At the ML-r2SCAN level, Ba3Tl on amorphous SiO2 (remark: a learned potential made the glass) shows an ideal work of separation with unrelaxed surfaces of 2.6 J m-2.